A fitted model's guesses for real and hypothetical materials (not first-principles results)

| Crystal | Method | Result |
|---|---|---|
| R-3m Ba3Nb2O8(01-12) on P21/m In6S7(101) | ML-r²SCAN+rVV10 with HSE06 band edges | band offset CBM(Ba₃Nb₂O₈) − CBM(In₆S₇) 2.36 eV |
| Ga₂AsP(100) [P4̄m2] [zincblende (110)]/Li₃NbO₄(110) [I4̄3m] interface | ML-r²SCAN+rVV10 with HSE06 band edges | band offset CBM(Ga₂AsP) − CBM(Li₃NbO₄) -0.36 eV |